PbInNpBr6 in No. 163; ML-r2SCAN+U+rVV10; electron effective mass: 15.6 m_0